Estimated by a model fitted to DFT

ML-HSE06 run on monoclinic hafnia (P21/c, monoclinic), complex formed by B replacing Hf and C replacing Hf finished: binding energy (positive if they attract) (B_Hf(-1) + C_Hf(-2) → B_Hf–C_Hf(-3)) = 0.83 eV